tetragonal Gd2Ti2O7 (P43212), (001) slab
functional: ML-r2SCAN+rVV10
E_vac − E_VBM: 5.96 eV

BiNiO2F (P4mm), (001) surface
functional: ML-r²SCAN
E_vac − E_VBM: 5.27 eV

cubic LiCu3ZrSe4 (P-43m), (210) slab
functional: ML-r2SCAN+rVV10
E_vac − E_VBM: 4.71 eV

monoclinic Li2HgSiSe2S2 (C2), (100) slab
functional: ML-r²SCAN
E_vac − E_VBM: 5.61 eV

Sr2TiGeO6 (Fm-3m), (111) surface
functional: ML-r²SCAN
E_vac − E_VBM: 5.08 eV

orthorhombic Na6SbAsO6 (Fmm2), (010) slab
functional: ML-r²SCAN
E_vac − E_VBM: 3.67 eV

tetragonal AgScO2 (I41/amd), (101) slab
functional: ML-r²SCAN
E_vac − E_VBM: 5.05 eV

tetragonal DyZnPO (P4/nmm), (102) slab
functional: ML-r²SCAN
remark: 4f levels left out
E_vac − E_VBM: 3.98 eV

monoclinic Cu2MgGeO4 (C2/m), (100) slab
functional: ML-r²SCAN
E_vac − E_VBM: 4.73 eV

Zn2SeTe (P-4m2), (112) surface
functional: ML-r2SCAN+rVV10
E_vac − E_VBM: 5.63 eV

NaCa3Sb2H (Immm), (010) surface
functional: ML-r2SCAN+rVV10
E_vac − E_VBM: 3.32 eV

orthorhombic MgSc2Te4 (Pnma), (100) slab
functional: ML-r2SCAN+rVV10
E_vac − E_VBM: 5.51 eV